Compound	Space group	Method	Result
WLuCa$_2$S$_6$	C2/m	ML-r2SCAN+U	net magnetization 0.000 μB/atom
Nb$_8$Sr$_{24}$O$_{47}$S	P1	ML-HSEsol	bandgap calculated with spin–orbit coupling (SOC) 4.75 eV